crystal & symmetry & functional & surface energy γ [J m⁻²] \\
\hline
AcMnGe3(111) & Pm-3n & ML-r²SCAN & 0.8 \\